Estimated by a model fitted to DFT

According to ML-predicted HSE, the Ni–vacancy complex (Ni_i–v_Si) in 4H-SiC in P63mc, hexagonal (remark: shallow levels aren't counted) has a triple acceptor level (−3/−2) above E_v of 3.09 eV. At the ML-HSE level, the Sr–Ba complex (Sr_Hf–Ba_Hf) in monoclinic HfO2 shows an E_b (Fermi energy at mid-gap, isolated defects minus complex) of -0.38 eV.